Machine-learning estimates, not calculations

estimated HSE06 gives Se replacing a C atom next to a Cu atom at an interstitial site in 4H-SiC an association energy for Se_C(0) + Cu_i(0) → Se_C–Cu_i(0) of 1.05 eV. ML-estimated HSE06 gives Zr substituting for Hf beside I on the O site in HfSiO4 [I41/amd] (remark: shallow levels aren't counted) a +3/+2 level, VBM-referenced of 0.57 eV. surrogate HSE06 gives Ti on the Ga sublattice paired with the P_O substitutional defect at nearest-neighbour distance in β-Ga2O3 a pair binding energy for a Fermi level at mid-gap of -0.36 eV. ML-predicted HSE06 predicts that a nearest-neighbor pair of a H_i interstitial and a Br_C substitution in cubic diamond (C) has a binding energy (positive if they attract) (Fermi level at the valence band's top) of 0.08 eV. ML-estimated HSE06 predicts that F on O's site next to interstitial Cu in wurtzite ZnO [P63mc] (remark: shallow levels aren't counted) has a CBM-referenced depth of ε(+2/0) of 0.07 eV. estimated HSE06 predicts that Be on Al's site next to interstitial Cu in α-Al2O3 has a binding energy, neutral complex from neutral partners of 7.64 eV. ML-estimated HSE06 predicts that B on Be's site next to interstitial N in α-BeO (remark: shallow levels aren't counted) has a ε(-4/-6) − E_V of 9.12 eV. estimated HSE06 gives a Si_Ga substitution paired with a Cr atom at an interstitial site in alpha-GaN a binding energy (Fermi level at the valence band's top) of -1.49 eV. ML-HSE06 predicts that an interstitial F atom and the Na interstitial on neighbouring sites in rutile SnO2 [P42/mnm] has a E_B (neutral) of 2.59 eV. estimated HSE06 predicts that Cd on Ge's site next to N on O's site in rutile GeO2 [P42/mnm] has a binding energy of the +4 complex of 3.29 eV. estimated r2SCAN gives mobile interstitial As [-1] in YOF [R-3m] (rhombohedral) a hopping barrier for long-range diffusion of 1.12 eV. ML-estimated HSE06 gives the first-neighbour pair formed by substitutional Mn on the Ti site and one Mn atom in an interstitial position in anatase TiO2 [I41/amd] (remark: shallow levels aren't counted) a ε(+1/0) − E_V of 2.9 eV.